Machine-learning estimates, not calculations

compound  case  functional  pairing energy (positive = bound) for As(i) (q = +1) + F(i) (q = -1) → (As(i)–F(i)) (q = 0) [eV]
gallium arsenide (GaAs)  pair made of an arsenic self-interstitial and the fluorine interstitial (As(i)–F(i))  estimated HSE06  0.79